{"formula": "interface between TaCr2 and Si(110)", "xc": "ML-r2SCAN", "areal energy density of the interface [J m⁻²]": 0.7}
{"formula": "CaKMoO8Re", "sg": "P2, No. 3", "xc": "ML-r2SCAN", "high-frequency dielectric constant ε_∞ (r2SCAN)": 3.2}
{"formula": "BeGaAsTe", "sg": "P-1", "xc": "ML-r2SCAN+rVV10", "hole effective mass m_p* [m0]": 0.4}
{"formula": "BMg", "sg": "Cmcm, No. 63", "xc": "ML-r2SCAN", "direction-averaged coefficient of linear thermal expansion (CLTE) at 300 K [×10⁻⁶ K⁻¹]": 13}
{"formula": "AgTi2", "sg": "P6/mmm", "case": "(20-21) surface", "xc": "ML-r2SCAN", "vacuum work function [eV]": 3.9}
{"formula": "PRhTi4", "sg": "P4/mcc, No. 124", "case": "neutral Rh vacancy defect (Vac_Rh), Rh-rich conditions", "xc": "ML-r2SCAN", "defect formation energy [eV]": 3.0}
{"formula": "crystalline TiVN2/amorphous ZrO2", "xc": "ML-r2SCAN", "remark": "a learned potential made the glass; this method failed a lab check", "effective work function (EWF) [eV]": 3.8}
{"formula": "AsRhS4(100) slab", "sg": "Pnma, No. 62", "case": "from the bulk band edges", "xc": "ML-r2SCAN+U", "ionization potential [eV]": 6.1}
{"formula": "Fe50Al40Zr10 metallic glass", "xc": "ML-r2SCAN", "remark": "a learned potential made the glass", "ΔE_f [eV/atom]": -0.1}
{"formula": "Au3Ga4Ir5Sc6Y6", "sg": "C2/m, No. 12", "xc": "ML-r2SCAN", "E_f [eV/atom]": -0.9}
{"formula": "a-C71Al22Ta7 (2.629 g/cc)", "xc": "ML-r2SCAN+rVV10", "remark": "a learned potential made the glass", "ΔE_f [eV/atom]": 0.3}
{"formula": "CaO6Sc2Te", "sg": "C2/c, No. 15", "case": "T = 300 K", "xc": "ML-r2SCAN", "lattice thermal conductivity without isotope scattering [W/m-K]": 5}
{"formula": "a-Si0.77Ca0.23O0.529N0.827", "xc": "ML-r2SCAN with HSE06's shift", "remark": "a learned potential made the glass; this method failed a lab check", "estimated E_Tauc [eV]": 4.9}
{"formula": "MgSTe (Te fraction 0.25)/HgCdS (Hg fraction 0.5) heterostructure on InP(001)", "xc": "ML-HSE06 + SOC", "remark": "this method failed a lab check", "valence-band offset (MgS0.75Te0.25 minus Hg0.5Cd0.5S) [eV]": 0.0}
{"formula": "C2SiTi3 MAX phase(20-21) slab", "xc": "ML-r2SCAN", "E_surf [J m⁻²]": 2.3}
{"formula": "Rb3LaSb2O6", "sg": "P-3m1", "xc": "ML-r2SCAN", "hole effective mass m_p* [m0]": 1.6}
{"formula": "monolayer InSe on Zr(10-10)", "xc": "ML-r2SCAN+rVV10", "W_ad (unrelaxed) [J m⁻²]": 5.3}
{"formula": "O3S(111) slab", "sg": "Cmcm, No. 63", "case": "from the bulk band edges", "xc": "ML-HSE06", "ionization potential [eV]": 10.6}
{"formula": "BaSSe2Zn", "sg": "C2221, No. 20", "xc": "ML-r2SCAN", "high-frequency dielectric constant ε_∞ (r2SCAN)": 6.2}
{"formula": "BaGeN5NbTh", "sg": "P63mc, No. 186", "xc": "ML-r2SCAN", "modulus of rigidity [GPa]": 59}
{"formula": "In0.5Ga0.5As0.9375Sb0.0625/InP heterostructure on InP(001)", "xc": "ML-HSE06 + SOC", "remark": "this method failed a lab check", "conduction-band offset (InP minus In0.5Ga0.5As0.9375Sb0.0625) [eV]": 0.3}
{"formula": "a-Ga28Sb15Se57", "xc": "ML-r2SCAN+rVV10", "remark": "a learned potential made the glass", "ΔE_f [eV/atom]": -0.5}
{"formula": "GeN4Ti2Zn", "sg": "Pna21, No. 33", "xc": "ML-DD-RSH-CAM with spin-orbit coupling", "estimated band gap E_g [eV]": 1.9}
{"formula": "In2STe2", "sg": "P21/c, No. 14", "case": "neutral S vacancy defect (Vac_S), S-rich conditions", "xc": "ML-r2SCAN+rVV10", "defect formation energy [eV]": 1.9}
{"formula": "Ge6MnS12Sr2Zr", "sg": "P312, No. 149", "xc": "ML-r2SCAN", "modulus of rigidity [GPa]": 21}
{"formula": "O in Cu at 750 K", "xc": "ML-r2SCAN", "free energy change per solute atom on segregation from the bulk to grain boundaries [eV]": -0.8}
{"formula": "amorphous 94.2SiO2–5.8Nb2O5 (mol%)", "xc": "ML-r2SCAN+rVV10", "remark": "a learned potential made the glass", "Young's modulus [GPa]": 63}
{"formula": "FrO8SbV2", "sg": "P-3, No. 147", "xc": "ML-r2SCAN", "hole effective mass m_p* [m0]": 6}
{"formula": "amorphous Al41B31Y17Sc11 oxide", "xc": "ML-r2SCAN+rVV10", "remark": "a learned potential made the glass", "ΔE_f [eV/atom]": -3.2}
{"formula": "Ge2In6S12Se10W3", "sg": "P-62m, No. 189", "xc": "ML-r2SCAN+rVV10", "hole effective mass m_p* [m0]": 2.1}
{"formula": "SrCaSn(001) covered by V2B3(010)", "xc": "ML-r2SCAN+rVV10 with HSE06 band edges", "remark": "this method failed a lab check", "n-type Schottky barrier [eV]": 0.4}
{"formula": "ScAlN2(010) [wurtzite (10-10)] on top of Sc2Te3(001)", "xc": "ML-r2SCAN+rVV10 with HSE06 band edges", "valence-band offset (ScAlN2 minus Sc2Te3) [eV]": -1.7}